# Learned estimates of DFT results for possibly hypothetical materials (not first-principles results)

Ta4CoBe (space group P4/mcc) | ML-r2SCAN meta-GGA | resistivity ρ at 300 K 77 μΩ·cm
B10O9N4 (space group I-42m) | ML-r2SCANh | static k value 4.74